| Crystal | Space group | System | Method | Remark | Result |
|---|---|---|---|---|---|
| Ru4Si3Zn | Im-3m | - | ML-r²SCAN | - | K_0 267 GPa |
| Ca2HN | R-3m | - | ML-r²SCAN | without LO-TO splitting | highest Γ-point phonon frequency 759 cm⁻¹ |
| amorphous tantalum-arsenic-antimony-tellurium (10 at.% Ta, 17 at.% As, 37 at.% Sb and 36 at.% Te) | - | - | ML-HSE06 | a learned potential made the glass | estimated band gap excluding tail states 1.3 eV |
| SiGe (87.5% Ge)–SiGe (31.25% Ge) heterointerface grown on Si0.5Ge0.5(001) | - | - | ML-HSE06+SOC | this method failed a lab check | valence band offset ΔE_v (positive if lower in Si0.6875Ge0.3125) 0.5 eV |
| Hf2Ni | I4/mcm | - | ML-r²SCAN | - | electron-phonon resistivity at 300 K 98 uOhm cm |
| Pd (001) on a rock salt-type TaN (001) substrate | - | - | ML-r2SCAN+rVV10 | this method failed a lab check | work of separation W_sep 3.7 J/m^2 |
| Ho2O6W | P2/c | neutral W vacancy defect, W-rich | ML-r²SCAN | - | formation enthalpy 14.8 eV |
| MnO3Sn (3-1-24) | R-3 | from the bulk band edges | ML-r2SCAN+U | - | ionization energy 6.1 eV |
| AsCaRh6Si3 (10-11) | P-6m2 | - | ML-r²SCAN | - | ΔE_ads(CO) at the r²SCAN level -2.5 eV |
| body-centered cubic Li (100)/tetragonal Cu2HgGeS4 (001) junction | - | - | ML-r2SCAN+rVV10 | this method failed a lab check | work of separation W_sep 2.4 J/m^2 |
| La3Mn2N4P | P4/mmm | neutral N vacancy defect, N-rich | ML-r²SCAN | - | formation enthalpy 1.3 eV |
| amorphous Si13.3Ge12Ti8O66.7 | - | - | ML-r²SCAN | a learned potential made the glass | static dielectric constant 6.4 |
| O6SSrZr | P-31c | - | ML-HSE06 | - | electronic dielectric constant 3.1 |
| AlBeGeHO5 (010) | P21/c | from the bulk band edges | ML-HSE06 | - | ionization energy 8.3 eV |
| Al6Cd7Ga2Sb10Sn6 | Pmna | Sn vacancy defect | ML-DD-RSH-CAM | further charges may be stable | (-1/0) charge transition level above the VBM 0.2 eV |
| BaMg2Sb2 | P4/mbm | (100) surface | an ML model of the study of adsorption in HSE06 (starting from r2SCAN+rVV10's structures) | - | ΔE_ads(CO) at the HSE06 level -0.3 eV |
| Cd2Fe3Th (21-31) | P6/mmm | - | ML-r²SCAN | - | specific surface energy 1.3 J/m^2 |
| In2Mg5Pd6Y2Zn16 | Cmc21 | - | ML-r²SCAN | without LO-TO splitting | highest Γ-point phonon frequency 266 cm⁻¹ |
| H impurity in Cu at T = 750 K | - | - | ML-r²SCAN | - | ΔG_seg (bulk → GB) -0.2 eV |
| As2Ni3O8 | P21/c | - | ML-r2SCAN+U and HSE06 | - | total (electronic + ionic) dielectric constant 8 |
| AsBa2Ge2KO12Y2 | I41/acd | - | ML-HSE06 | - | estimated VBM–CBM gap 4.8 eV |
| amorphous Hf72La16Zr12 oxide | - | - | ML-r2SCAN+rVV10 | a learned potential made the glass | Young's modulus 132 GPa |
| ZrOs deposited on Ge (100) | - | - | ML-r2SCAN with HSE06 band edges | this method failed a lab check | Schottky barrier height for electrons 0.4 eV |
| CrO4Pd | C2/c | - | ML-r²SCAN | - | hole mass 2.8 m_0 |